{"formula": "Mn2AlCr3Se8", "sg": "#166", "xc": "ML-hybrid DFT (HSE06)", "electronic permittivity": 8.2}
{"formula": "Y3ScO6", "sg": "#148", "case": "point defect V_Y", "xc": "ML-r2SCAN with HSE06 band edges", "remark": "further charges may be stable", "transition level above valence band (+1/0) [eV]": 1.13}
{"formula": "Cu2AsSe4", "sg": "R3m", "xc": "ML-DFT (r2SCAN)", "shear modulus [GPa]": 15.4}
{"formula": "CsPrCdPo3", "sg": "#63", "xc": "ML-r2SCAN+rVV10", "hole mass [m_e]": 0.44}